Properties predicted by machine learning for known or invented materials (not simulated directly):

Q: What does ML-r2SCAN+rVV10 with HSE06 band edges give for orthorhombic Mo2C (101) on orthorhombic Gd3NbO7 (111), fit 4 (remark: this method failed a lab check; 4f levels left out)?
A: The n-SBH is 0.76 eV.

Q: What does ML-r2SCAN+rVV10 with HSE06 band edges give for cubic FeNi3 (111) on tetragonal Mg2NF (101) (remark: this method failed a lab check)?
A: The n-SBH is 1.91 eV.

Task: estimate the ML-r2SCAN+rVV10 with HSE06 band edges result for monoclinic Pt6Si5 (001) on orthorhombic RuSb2 (110) (remark: this method failed a lab check).
Answer: n-SBH -0.09 eV

Q: What does ML-r2SCAN+rVV10 with HSE06 band edges give for orthorhombic HfSi2 (010) on tetragonal CaHBr (001) (remark: this method failed a lab check)?
A: The n-SBH is 0.75 eV.

Task: estimate the ML-r2SCAN+rVV10 with HSE06 band edges result for P63/mmc Hf(10-11) on P63mc AlN(11-20) (remark: this method failed a lab check).
Answer: n-SBH 2.38 eV

Task: estimate the ML-r2SCAN+rVV10 with HSE06 band edges result for cubic LaB6 (111) on tetragonal Cu2ZnGeSe4 (103) (remark: this method failed a lab check).
Answer: n-SBH 0.16 eV

Task: estimate the ML-r2SCAN+rVV10 with HSE06 band edges result for cubic YIr2 (100) on rhombohedral Bi4Te3 (10-11) (remark: this method failed a lab check).
Answer: n-SBH 0.13 eV

Task: estimate the ML-r2SCAN+rVV10 with HSE06 band edges result for tetragonal Nb5Ge3 (211) on rhombohedral MoS2 (0001) (remark: this method failed a lab check).
Answer: n-SBH 0.57 eV

Task: estimate the ML-r2SCAN+rVV10 with HSE06 band edges result for Fddd TiGe2(001) on Fm-3m MgO(100) (remark: this method failed a lab check).
Answer: n-SBH 3.24 eV

Task: estimate the ML-r2SCAN+rVV10 with HSE06 band edges result for rhombohedral Ni3Se2 (01-12) on monoclinic HfZrO4 (001) [ferroelectric hafnia (100)] (remark: this method failed a lab check).
Answer: n-SBH 1.95 eV

Task: estimate the ML-r2SCAN+rVV10 with HSE06 band edges result for P6/mmm ScB2(11-20) on R3m RbIO3(11-20) (remark: this method failed a lab check).
Answer: n-SBH 1.40 eV

Task: estimate the ML-r2SCAN+rVV10 with HSE06 band edges result for hexagonal WN (0001) on rhombohedral NaInSe2 (01-12), fit 3 (remark: this method failed a lab check).
Answer: n-SBH 0.20 eV

Task: estimate the ML-r2SCAN+rVV10 with HSE06 band edges result for cubic PrCd (110) on tetragonal CdZnTe2 (100) [zincblende (110)] (remark: this method failed a lab check; 4f levels left out).
Answer: n-SBH 0.43 eV

Task: estimate the ML-r2SCAN+rVV10 with HSE06 band edges result for P4/mmm TiAlN2(110) [rock salt (100)] on Fm-3m PbS(111) (remark: this method failed a lab check).
Answer: n-SBH -0.56 eV

Q: What does ML-r2SCAN+rVV10 with HSE06 band edges give for tetragonal MoB (001) on orthorhombic AlInN2 (010) [wurtzite (10-10)] (remark: this method failed a lab check)?
A: The n-SBH is 0.56 eV.

Q: What does ML-r2SCAN+rVV10 with HSE06 band edges give for cubic HfC (100) on cubic NaF (100) (remark: this method failed a lab check)?
A: The n-SBH is 2.69 eV.

Task: estimate the ML-r2SCAN+rVV10 with HSE06 band edges result for cubic LuRh2 (110) on cubic PbSe (110) (remark: this method failed a lab check).
Answer: n-SBH -0.11 eV

Task: estimate the ML-r2SCAN+rVV10 with HSE06 band edges result for cubic VTc (100) on tetragonal Ba3In2O6 (001) (remark: this method failed a lab check).
Answer: n-SBH -0.42 eV

Task: estimate the ML-r2SCAN+rVV10 with HSE06 band edges result for tetragonal TiAl (001) on tetragonal K2UO4 (001) (remark: this method failed a lab check).
Answer: n-SBH 0.53 eV

Task: estimate the ML-r2SCAN+rVV10 with HSE06 band edges result for hexagonal Zn (10-10) on tetragonal Ba4As2O (001) (remark: this method failed a lab check).
Answer: n-SBH 0.33 eV

Task: estimate the ML-r2SCAN+rVV10 with HSE06 band edges result for hexagonal SrAg5 (11-21) on cubic SrTiO3 (110) (remark: this method failed a lab check).
Answer: n-SBH 0.12 eV

Q: What does ML-r2SCAN+rVV10 with HSE06 band edges give for Fm-3m Au(100) on R-3m RbTmO2(0001) (remark: this method failed a lab check; 4f levels left out)?
A: The n-SBH is 4.35 eV.

Task: estimate the ML-r2SCAN+rVV10 with HSE06 band edges result for cubic Pt (100) on rhombohedral BaSnF6 (11-20) (remark: this method failed a lab check).
Answer: n-SBH 1.88 eV

Q: What does ML-r2SCAN+rVV10 with HSE06 band edges give for cubic VTc (110) on tetragonal WO3 (001) (remark: this method failed a lab check)?
A: The n-SBH is -0.89 eV.